Task: estimate the ML-r2SCAN meta-GGA result for the (11-1) surface of AgNbO3 in C2/c.
Answer: γ$_{surf}$ 0.55 J/m^2

Q: What does ML-r2SCAN+rVV10 give for strontium lead telluride (SrPbTe$_{2}$) in P4/mmm?
A: The formation enthalpy is -1.26 eV atom⁻¹.

Q: What does ML-r2SCAN+U give for the (10-10) surface plane of copper niobium oxide (Cu$_{3}$Nb$_{7}$O$_{19}$) in P-3c1?
A: The valence band maximum below the vacuum level is 6.06 eV.

Task: estimate the ML-r2SCAN meta-GGA result for LaTlBi$_{2}$TeO$_{8}$ in P-1.
Answer: static dielectric constant κ 28.0

Task: estimate the ML-r2SCAN with HSE06 band edges result for a TiAl$_{3}$ contact to AlGaN$_{2}$(000-1) (remark: this method failed a lab check).
Answer: Schottky barrier to the conduction band 1.26 eV

Task: estimate the ML-PBEsol+U result for beryllium nickel oxide (Be$_{2}$NiO$_{3}$) in Immm (remark: without LO-TO splitting).
Answer: maximum zone-center phonon frequency (no LO-TO splitting) 786 1/cm

Task: estimate the ML-r2SCAN+rVV10 result for monolayer WS2 on IrO2(110).
Answer: unrelaxed work of separation W$_{sep}$ 0.55 J/m^2

Q: What does ML-r2SCAN meta-GGA give for cadmium manganese selenide (Cd$_{4}$MnSe$_{5}$) in Cm?
A: The hole eff. mass is 1.11 m₀.